Approximate values from a learned model (not first-principles results).

ML-DFT-HSE06 predicts that the (011) surface of RaY2NiO5 (Immm) (from the bulk band edges) has an ionization energy of 3.55 eV.

ML-DFT-HSE06 gives the WZnCa2O6(100) surface (Fm-3m) (from the bulk band edges) an ionization energy of 5.76 eV.